Estimated by a model fitted to DFT

Pnma Mg2SiO4(101) on P63/mmc CuScO2(11-20) by estimated r2SCAN+rVV10 => work of separation 2.13 J/m²
P4/nmm WO3(001) covered by P6_3/mmc ZrNi3(10-10) by estimated r2SCAN+rVV10 (remark: this method failed a lab check: work of separation) => work of separation 2.04 J/m²